# Predictions of a model fitted to DFT for possibly hypothetical materials

| compound | symmetry | system | theory | result |
|---|---|---|---|---|
| Cu3VTe3S | R3m | at T = 300 K | ML-DFT-r2SCAN | median phonon MFP for thermal transport 108 nm |
| MnO(SeO4) | C2/c | - | ML-r2SCAN+U | transverse speed of sound 3.5 km s⁻¹ |